Within ML-r2SCAN, the AuCu/diamond(111) interface is found to have an interface energy of 4.0 J/m². Within ML-r2SCAN, the ErSi/ZnTe(110) interface is found to have an interface energy of -0.1 J/m². the Ag3Sb/ZnO(000-1) interface was studied in ML-r2SCAN, where its interface energy equals 0.9 J/m². the HfPd3/AlAs(001) interface was studied in ML-r2SCAN, where its interface energy equals 1.1 J/m². Within ML-r2SCAN, the NiSi2/SiGe(001) interface is found to have an interface energy of 0.8 J/m². Within ML-r2SCAN, the ZrPt3/InGaP2(110) interface is found to have an interface energy of 0.8 J/m². the TiB2/AlN(10-10) interface was studied in ML-r2SCAN, where its interface energy equals 3.2 J/m². the PdTe/AlN(0001) interface was studied in ML-r2SCAN, where its interface energy equals 1.9 J/m². the NiSb/GaAs(110) interface was studied in ML-r2SCAN, where its interface energy equals 0.9 J/m². Within ML-r2SCAN, the HfRh3/β-Ga2O3(001) interface is found to have an interface energy of 0.6 J/m². Within ML-r2SCAN, ZrRuSi on β-Ga2O3(001) is found to have an interface energy of -0.8 J/m². the Be/CdTe(110) interface was studied in ML-r2SCAN, where its interface energy equals 1.7 J/m². NiAl on β-Ga2O3(100) was studied in ML-r2SCAN, where its interface energy equals -1.6 J/m². the ZrCr2/diamond(111) interface was studied in ML-r2SCAN, where its interface energy equals 2.7 J/m². the Pt/ZnO(10-10) interface was studied in ML-r2SCAN, where its interface energy equals 1.6 J/m². Within ML-r2SCAN, Mo3Si on AlGaN2(10-10) is found to have an interface energy of 2.1 J/m².